Output of a DFT surrogate for known or invented materials.

When the (001) surface of Zr2LiTe4 (P2/m) is calculated with ML-r2SCAN+rVV10, the vacuum work function is 3.35 eV.